Approximate values from a learned model for known or invented materials:

According to ML-r2SCAN+rVV10, CsK2Au3Sb2 [P-31m] has an in-plane (ab) hole effective mass of 0.79 mₑ.